Estimated by a model fitted to DFT

{"compound": "Ho(10-11) [P63/mmc] on top of VP(10-10) [P63/mmc]", "method": "ML-r2SCAN+rVV10", "work of interfacial separation [J/m2]": 3.32}
{"compound": "PrPt2(110) [Fd-3m] on top of SnWO4(010) [Pnna]", "method": "ML-r2SCAN+rVV10", "remark": "this method failed a lab check: work of separation", "work of interfacial separation [J/m2]": 1.96}
{"compound": "TaSi2(0001) [P6422] on top of ThN(111) [Fm-3m]", "method": "ML-r2SCAN+rVV10", "work of interfacial separation [J/m2]": 3.4}
{"compound": "MoGe2(001) [Pnma] on top of Mo5Si3(101) [I4/mcm]", "method": "ML-r2SCAN+rVV10", "work of interfacial separation [J/m2]": 3.97}
{"compound": "RuAl(110) on GeO2(110) (rutile structure)", "method": "ML-r2SCAN+rVV10", "remark": "this method failed a lab check: a work of adhesion's change between two substrates", "work of separation (WoS) [J/m2]": 1.65}
{"compound": "Fm-3m NiSi2(110) on Im-3m W(110)", "method": "ML-r2SCAN+rVV10", "work of interfacial separation [J/m2]": 4.45}
{"compound": "Fm-3m Pd(100) on F-43m ZnTe(100)", "method": "ML-r2SCAN+rVV10", "remark": "this method failed a lab check: work of separation", "work of interfacial separation [J/m2]": 2.34}
{"compound": "Sn(101) [I41/amd] on top of Y3GaO6(110) [Cmc21]", "method": "ML-r2SCAN+rVV10", "remark": "this method failed a lab check: work of separation", "work of interfacial separation [J/m2]": 0.71}
{"compound": "TiRu(100) [Pm-3m] on top of Lu(10-11) [P63/mmc]", "method": "ML-r2SCAN+rVV10", "work of interfacial separation [J/m2]": 4.77}
{"compound": "P4/mbm Ta3B2(100) on Fm-3m Fe3Si(111)", "method": "ML-r2SCAN+rVV10", "work of interfacial separation [J/m2]": 5.44}
{"compound": "NdGa2(0001) [P6/mmm] on top of SrIn2P2(0001) [P63/mmc]", "method": "ML-r2SCAN+rVV10", "remark": "this method failed a lab check: work of separation", "work of interfacial separation [J/m2]": 2.67}
{"compound": "Os(10-10) [P63/mmc] on top of PbS(111) [Fm-3m]", "method": "ML-r2SCAN+rVV10", "remark": "this method failed a lab check: work of separation", "work of interfacial separation [J/m2]": 1.04}